Output of a DFT surrogate for materials that may not exist

At the ML-DFT-HSE06 level, Tm incorporated on the Zn sublattice (Tm<sub>Zn</sub>) in ZnSiP<sub>2</sub> in I-42d (remark: further charges may be stable; 4f levels left out) shows a transition level ε(+/0) measured from the VBM of 1.89 eV.